{"compound": "Ca2P4ZnIn3", "space_group": "P-4m2", "method": "ML-r2SCAN", "reflectance at a wavelength of 550 nm [%]": 34.4}